According to ML-r2SCAN+rVV10 with HSE06 band edges, the C (0001) (P6_3/mmc)/Al2O3 (0001) (R-3c) interface, fit 2 (remark: this method failed a lab check) has an Ec − EF at the interface of 5.42 eV.